Within ML-HSE06+D3, Na2SnO2 (sodium tin oxide) [P212121] is found to have a predicted bandgap of 2.84 eV.
amorphous Sb14As25S29Se32 was studied in ML-r2SCAN+rVV10 (remark: a learned potential made the glass), where its formation energy per atom (E_form) equals -0.08 eV atom⁻¹.
Within ML-DFT-r2SCAN, SrGe(GaO3)2 [R-3] (at 300 K) is found to have a κ_L (isotopically pure) of 7.5 W/m·K.
SrCuSi3Ni2Mo3 [R-3m] was studied in ML-DFT-r2SCAN, where its Drude plasma energy ħΩ_p equals 2.62 eV.
Within ML-HSE06+SOC, the SiGe (93.75% Ge)–SiGe (56.25% Ge) heterointerface, coherently strained to (001)-oriented Si (remark: this method failed a lab check) is found to have a barrier height for holes going from Si0.0625Ge0.9375 to Si0.4375Ge0.5625 of 0.40 eV.
a stack of two ZrOCl2 monolayers was studied in ML-r2SCAN+rVV10 (remark: this method failed a lab check), where its reversible work of separation per unit interface area equals 0.200 J/m^2.
Within ML-DFT-r2SCAN, Ag2Au3NbS8 (silver gold niobium sulfide) [R-3m] is found to have an enthalpy of formation of -0.26 eV atom⁻¹.
A single vanadium impurity atom in fcc Cu was studied in ML-DFT-r2SCAN, where its solution energy referenced to the solute's elemental chemical potential equals 0.81 eV.
Within an ML model of a dielectric-dependent hybrid+SOC, the SrSnO3–Ba0.5Sr0.5TiO3 heterointerface, coherently strained to (001)-oriented Y0.5Bi0.5ScO3 (remark: this method failed a lab check) is found to have a barrier height for electrons going from SrSnO3 to Ba0.5Sr0.5TiO3 of -0.24 eV.
Within ML-G0W0 from HSE06 with spin-orbit coupling, Cd2Zn3Se5 (cadmium zinc selenide) [C2] is found to have a predicted bandgap of 2.39 eV.
amorphous Hf0.74Si0.26O0.8N0.8 was studied in ML-r2SCAN+rVV10 (remark: a learned potential made the glass), where its modulus of elasticity in tension equals 159 GPa.
Within ML-r2SCAN, quasi-harmonic to first order, EuMgRuH6 (europium magnesium ruthenium hydride) [F-43m] is found to have a direction-averaged linear expansion coefficient α_L(300 K) computed with the r2SCAN functional of 18.4 ×10⁻⁶ K⁻¹.
amorphous Al46La36Sb10Ta8 oxide was studied in ML-DFT-r2SCAN (remark: a learned potential made the glass), where its formation energy per atom (ΔE_f) equals -3.21 eV atom⁻¹.
Within ML-r2SCAN+rVV10 with HSE06 band edges, the Lu (0001) [P63/mmc]/BaMg2Bi2 (0001) [P-3m1] interface (remark: this method failed a lab check) is found to have a barrier height Φ_Bn of 0.13 eV.
A dilute Mn solute in Nb [Im-3m] was studied in ML-DFT-r2SCAN, where its solution energy referenced to the solute's elemental chemical potential equals 0.19 eV.
Rb3Na3Nb2Po8 [I-43m] was studied in ML-r2SCAN+rVV10, where its compression modulus equals 14.4 GPa.
MgSb5Zr6 [Immm] was studied in ML-DFT-r2SCAN, where its Drude plasma energy ħΩ_p equals 3.02 eV.
In on the Cd site in CdGa4Sb4Se [R3m] was studied in ML-r2SCAN+rVV10 with HSE06 band edges (remark: further charges may be stable), where its (1+/0) thermodynamic transition level above the valence band edge equals 0.79 eV.
Within ML-RPBE, Ra2Sr3In6Ga4Fe6Sn9 (112) [I4/mmm] is found to have a H adsorption energy (RPBE) of -0.40 eV.
the InGaSb (18.75% In)–HgCdTe (50% Hg) heterointerface, coherently strained to (001)-oriented GaSb was studied in ML-HSE06+SOC (remark: this method failed a lab check), where its barrier height for electrons going from In0.1875Ga0.8125Sb to Hg0.5Cd0.5Te equals -0.30 eV.
Within ML-DFT-r2SCAN, TaMoSi (tantalum molybdenum silicide) [P4/nmm] is found to have an enthalpy of formation of -0.44 eV atom⁻¹.
the Au (001)/X1 oxyorthosilicate-structured La2SiO5 (−101) interface was studied in ML-r2SCAN+rVV10 with HSE06 band edges, where its barrier height Φ_Bn equals 3.55 eV.
Within ML-r2SCAN+rVV10 with HSE06 band edges, the ZrNi3 (10-10) [P63/mmc]/Ba3As14 (001) [P21/c] interface (remark: this method failed a lab check) is found to have a barrier height Φ_Bn of 0.85 eV.
Within ML-r2SCAN+U and HSE06, NaNiP3O9 [R3] is found to have an electronic dielectric constant of 2.48.
AgHgAlTe3 [Cc] was studied in ML-DFT-r2SCAN, where its r2SCAN electronic dielectric constant equals 9.5.
amorphous (SiO2)0.554(SrO)0.316(B2O3)0.13 was studied in ML-r2SCAN+rVV10 (remark: a learned potential made the glass), where its material density equals 2.99 g/cm^3.
Fm-3m LaH2(111) on P21/c As2Se3(010) was studied in ML-r2SCAN+rVV10 with HSE06 band edges (remark: this method failed a lab check), where its barrier height Φ_Bn equals 0.93 eV.
Within ML-r2SCAN+rVV10 with HSE06 band edges, monolayer phosphorene on Sb(01-12) (remark: this method failed a lab check) is found to have a barrier height Φ_Bn of 0.50 eV.
Within ML-HSE06+SOC, the InAs–MgSTe (68.75% Te) heterointerface, coherently strained to (001)-oriented CdSe0.8125Te0.1875 (remark: this method failed a lab check) is found to have a barrier height for holes going from InAs to MgS0.3125Te0.6875 of 0.85 eV.
The (102) surface of SrAu2B2 [Fddd] was studied in ML-r2SCAN+rVV10, where its workfunction equals 3.63 eV.
amorphous Si6As27Te37S30 (at.%) was studied in ML-r2SCAN with HSE06's shift (remark: a learned potential made the glass; this method failed a lab check), where its predicted Tauc gap equals 0.96 eV.
The (001) surface of Tm-Co-Sn compound TmCo2Sn [Pmma] was studied in ML-DFT-r2SCAN, where its surface energy equals 0.73 J/m^2.